Calculated results with some random noise added

Hf0.5Zr0.5O2 in hafnia's polar orthorhombic form, with Hf and Zr in alternate (001) planes, first-neighbour pair formed by a single La atom replacing Hf and one Mg atom in place of a host Hf atom by approximate HSE06 (remark: the host may rearrange around La_Hf–Mg_Hf(+2); the host may rearrange around La_Hf–Mg_Hf(+1)) → transition level for +2/+1 relative to the VBM 0.54 eV